Surrogate-model predictions for possibly hypothetical materials.

We ran ML-r2SCAN+rVV10 on h-BN monolayer contacted by NbN(100) and found that its work of separation without relaxation is 0.5 J/m2. When ordered K0.75Li0.25NbO2F2 in P21/m, #11 is calculated with ML-r2SCANh, the E_f is -3.2 eV/atom. We ran ML-r2SCAN and HSE06 on BaB4RhO6F4 in C2/m, #12 and found that its total (electronic + ionic) dielectric constant is 5.7. We ran ML-r2SCAN+rVV10 on I4/mcm CuAl2(211) on I4/mcm V5Si3(100) (remark: this method failed a lab check) and found that its interface separation energy is 3.7 J/m2. We ran ML-r2SCAN on LiCrFeS3 in P21/m, #11 (at 300 kelvin) and found that its monoisotopic lattice thermal conductivity is 4 W/m-K. We ran ML-r2SCAN on Zr5Si3 on Ga2AsP(001) and found that its interfacial energy is 0.1 J/m2. When the GaAs/Ge0.875Si0.125 heterojunction on a (001) Ge substrate is calculated with ML-HSE06+SOC (remark: this method failed a lab check), the band offset CBM(Si0.125Ge0.875) − CBM(GaAs) is 0.0 eV. We ran ML-r2SCAN on ZrGe2O6(10-11) in P-31m, #162 and found that its valence band maximum below the vacuum level is 7.5 eV. When Ca on the Sc site (Ca(Sc)) in ScTaO4 in Pnc2, #30 (optimal growth conditions for forming the defect) is calculated with ML-r2SCAN with HSE06 band edges (remark: further charges may be stable), the formation energy ΔEf with the Fermi level at the center of the bandgap is 0.6 eV. We ran ML-r2SCAN on LuZrTe(103) in I4/mmm, #139 and found that its workfunction is 3.4 eV. We ran ML-DD-RSH-CAM on the Na self-interstitial (Na(i)) in NaSmS2 in R-3m, #166 (remark: further charges may be stable; 4f levels left out) and found that its charge-state transition level (1+/0) referenced to the VBM is 3.6 eV. We ran ML-HSE06+SOC on In0.125Al0.1875Ga0.6875As/Al0.25Ga0.75As0.75Sb0.25 on AlAs(001) (remark: this method failed a lab check) and found that its band offset VBM(In0.125Al0.1875Ga0.6875As) − VBM(Al0.25Ga0.75As0.75Sb0.25) is -0.3 eV. We ran ML-r2SCAN on the (21-30) surface of YZr2TaSnC3 in P63mc and found that its workfunction is 3.2 eV. We ran ML-r2SCAN with HSE06's shift on amorphous silicon lanthanum boron oxide (La/(Si+La+B) = 0.25, B/(Si+La+B) = 0.05) (remark: a learned potential made the glass; this method failed a lab check) and found that its estimated Tauc band gap is 6.6 eV. We ran ML-r2SCAN+rVV10 on KGaTi2O6 in C2/c, #15 and found that its mh is 5 m_e. When In0.375Al0.4375Ga0.1875As/In0.4375Al0.5625As0.75P0.25 on InP(001) is calculated with ML-HSE06+SOC (remark: this method failed a lab check), the band offset VBM(In0.375Al0.4375Ga0.1875As) − VBM(In0.4375Al0.5625As0.75P0.25) is 0.1 eV. When amorphous hafnium aluminum tantalum oxide (Al/(Hf+Al+Ta) = 0.38, Ta/(Hf+Al+Ta) = 0.09) is calculated with ML-r2SCAN+rVV10 (remark: a learned potential made the glass), the density (d) is 7.5 g/cm^3. When SrO2(101) in I41/amd, #141 is calculated with ML-r2SCAN, the valence band maximum below the vacuum level is 4.0 eV. When KBaRuH6 in I-4m2, #119 is calculated with ML-r2SCAN, the mh is 22 m_e. When AlTc on amorphous ZrO2 is calculated with ML-r2SCAN (remark: a learned potential made the glass), the ideal work of separation with unrelaxed surfaces is 2.4 J/m2. When Ti6Ga2Pt2Au13 in C2/m is calculated with ML-r2SCAN, the E_f is -0.4 eV/atom. When Ca3LaAs3(11-26) in R3c, #161 (from the bulk band edges) is calculated with ML-r2SCAN+rVV10, the valence band maximum below the vacuum level is 3.5 eV. When the β-Al0.25In0.25Ga1.5O3/β-Al0.5Y0.25Lu1.25O3 heterojunction on a (−201) β-Al1.25In0.25Ga0.5O3 substrate is calculated with an ML model of a dielectric-dependent hybrid+SOC (remark: this method failed a lab check), the band offset CBM(β-Al0.5Y0.25Lu1.25O3) − CBM(β-Al0.25In0.25Ga1.5O3) is 1.9 eV. When tetragonal Ba3TiS5(001) covered by cubic TiC(100) is calculated with ML-r2SCAN+rVV10 (remark: this method failed a lab check), the interface separation energy is 0.6 J/m2. We ran ML-r2SCAN+rVV10 on amorphous tin indium tungsten oxide (In/(Sn+In+W) = 0.33, W/(Sn+In+W) = 0.07) (remark: a learned potential made the glass) and found that its density (d) is 6.7 g/cm^3. We ran ML-r2SCAN on the (110) surface of La2Pd2Mo in Immm and found that its workfunction is 2.8 eV. We ran ML-HSE06 on the (100) surface of SmLu3Al2O9 in P21/c (from the bulk band edges) (remark: 4f levels left out) and found that its valence band maximum below the vacuum level is 6.6 eV. When AgGeO(SbO4) in C2/c, #15 is calculated with ML-r2SCAN (remark: without LO-TO splitting), the top zone-centre optical mode is 859 1/cm. We ran ML-r2SCAN on Gd5MgAl4 in P4/mmm, #123 and found that its E_f is -0.3 eV/atom. When Sc7HfV7O28(CO4) in Fmm2, #42 is calculated with ML-HSE06, the E_f is -2.9 eV/atom. When CuCNSb in R3m, #160 is calculated with ML-HSE06, the E_f is 0.3 eV/atom. We ran ML-HSE06 on C on the P site (C(P)) in ordered Sr0.5Ca0.5P in P-62m, #189 (remark: further charges may be stable) and found that its acceptor ionization energy (0/1-) is 1.0 eV.